Learned estimates of DFT results for known or invented materials (not simulated directly)

[ML-DFT (r2SCAN)] Ir2Zn4TaZr3Mg2 in Fm-3m, #225: ρ0 × λ = 23.0 ×10⁻¹⁶ Ω m²
[ML-r2SCAN+rVV10] BiLa4PTe2 in P2/m, #10: ρ0 × λ = 28.1 ×10⁻¹⁶ Ω m²
[ML-DFT (r2SCAN)] MnV2Ru5Rh2 in Cmmm: ρ0 × λ = 11.8 ×10⁻¹⁶ Ω m²
[ML-DFT (r2SCAN)] Pu6Hf4Cu5Ni3S13 in Pm: ρ0 × λ = 124 ×10⁻¹⁶ Ω m²
[ML-r2SCAN+rVV10] Y8GeTe4S3 in R-3m, #166: ρ0 × λ = 27.3 ×10⁻¹⁶ Ω m²
[ML-DFT (r2SCAN)] TiZn3Ga3 intermetallic in Cmmm, #65: ρ0 × λ = 15.5 ×10⁻¹⁶ Ω m²
[ML-DFT (r2SCAN)] La4CoCd intermetallic in F-43m, #216: ρ0 × λ = 41.6 ×10⁻¹⁶ Ω m²
[ML-DFT (r2SCAN)] Nb6VCu intermetallic in Pm-3m, #221: ρ0 × λ = 9.6 ×10⁻¹⁶ Ω m²
[ML-DFT (r2SCAN)] GaRhPd14 intermetallic in Amm2, #38: ρ0 × λ = 11.0 ×10⁻¹⁶ Ω m²
[ML-DFT (r2SCAN)] Ni3Au4 intermetallic in C2/m, #12: ρ0 × λ = 12.4 ×10⁻¹⁶ Ω m²
[ML-DFT (r2SCAN)] CaSmBi2 intermetallic in R-3m, #166: ρ0 × λ = 22.7 ×10⁻¹⁶ Ω m²
[ML-DFT (r2SCAN)] Nd3Ti4GeRu8 in Fmm2, #42: ρ0 × λ = 21.2 ×10⁻¹⁶ Ω m²
[ML-DFT (r2SCAN)] Rh5Pt2Pd3Ni5Hf5 in Cm, #8: ρ0 × λ = 16.8 ×10⁻¹⁶ Ω m²
[ML-DFT (r2SCAN)] MnNi6Pt intermetallic in P4/mmm, #123: ρ0 × λ = 8.2 ×10⁻¹⁶ Ω m²
[ML-DFT (r2SCAN)] GaSi2 in Cmcm: ρ0 × λ = 25.7 ×10⁻¹⁶ Ω m²
[ML-DFT (r2SCAN)] Ni3Na2S2 (nickel sodium sulfide) in R-3m, #166: ρ0 × λ = 25.8 ×10⁻¹⁶ Ω m²
[ML-DFT (r2SCAN)] Sc4CO3 in Pm-3m: ρ0 × λ = 12.3 ×10⁻¹⁶ Ω m²
[ML-DFT (r2SCAN)] La6Mn5Sb in Cmmm: ρ0 × λ = 34.4 ×10⁻¹⁶ Ω m²
[ML-DFT (r2SCAN)] ZrCuAs2 (zirconium copper arsenide) in P4/nmm, #129: ρ0 × λ = 17.1 ×10⁻¹⁶ Ω m²
[ML-DFT (r2SCAN)] ScWB3 (scandium tungsten boride) in Cmcm, #63: ρ0 × λ = 22.0 ×10⁻¹⁶ Ω m²
[ML-DFT (r2SCAN)] SrCu5AgGe5 (strontium copper silver germanide) in C222_1, #20: ρ0 × λ = 18.4 ×10⁻¹⁶ Ω m²
[ML-DFT (r2SCAN)] Au8PbPd4ZnCa2 in P1, #1: ρ0 × λ = 19.7 ×10⁻¹⁶ Ω m²
[ML-DFT (r2SCAN)] ScPt3 intermetallic in I4/mmm, #139: ρ0 × λ = 13.1 ×10⁻¹⁶ Ω m²
[ML-DFT (r2SCAN)] Tc2Ni14PtSe3 (technetium nickel platinum selenide) in Pmm2, #25: ρ0 × λ = 18.5 ×10⁻¹⁶ Ω m²